Estimates for ideal, clean interfaces

Cu(111)/Y-terminated YB₂(112̄1) (aluminium diboride structure) was studied in surrogate r2SCAN+rVV10 (remark: this method has passed no lab check, and failed one on pairs that react), where its separation work equals 2.15 J/m^2.
C2/c Ta₆S(101̄) with a Pm3̄m ErMg(110) overlayer was studied in surrogate r2SCAN+rVV10, where its ideal work of separation (W_sep) equals 2.8 J/m^2.
P3̄m1 CaZn₂P₂(101̄1) with an I4/mcm Ta₂B(101) overlayer was studied in surrogate r2SCAN+rVV10 (remark: this method failed a lab check: work of separation), where its ideal work of separation (W_sep) equals 2.68 J/m^2.
Within surrogate r2SCAN+rVV10, P21/c MoO2(010) on Fm-3m RbCl(100) (remark: this method failed a lab check: work of separation) is found to have an ideal work of separation (W_sep) of 0.3 J/m^2.
Within surrogate r2SCAN+rVV10, Fm3̄m Al(110) with an I4̄2m V₃S(100) overlayer is found to have an ideal work of separation (W_sep) of 3 J/m^2.
Within surrogate r2SCAN+rVV10, Cmcm CaTi₂O₄(010) with a P4/mmm PdHg(101) overlayer is found to have an ideal work of separation (W_sep) of 2.01 J/m^2.
Within surrogate r2SCAN+rVV10, Ama2 Sr₂SnS₄(010) with a Pm3̄m YPt₃(110) overlayer (remark: this method failed a lab check: work of separation) is found to have an ideal work of separation (W_sep) of 1.67 J/m^2.
Pnma LaScO₃(001) with a R3̄m KTbS₂(101̄4) overlayer was studied in surrogate r2SCAN+rVV10, where its ideal work of separation (W_sep) equals 0.86 J/m^2.
Within surrogate r2SCAN+rVV10, P4/nmm PaAs₂(001) with a P6₃/mmc VP(101̄0) overlayer is found to have an ideal work of separation (W_sep) of 1.26 J/m^2.
Within surrogate r2SCAN+rVV10, P6₃/mmc Hf(101̄0) with a P2₁3 RhSi(100) overlayer is found to have an ideal work of separation (W_sep) of 3.87 J/m^2.
Fm3̄m PbF₂(110) with an I4/mmm SrGa₄(112) overlayer was studied in surrogate r2SCAN+rVV10 (remark: this method failed a lab check: work of separation), where its ideal work of separation (W_sep) equals 0.75 J/m^2.
Within surrogate r2SCAN+rVV10, Ce(111)/Ni₂Si(100) (Co2Si structure) (remark: this method has passed no lab check, and failed one on pairs that react) is found to have a separation work of 3.37 J/m^2.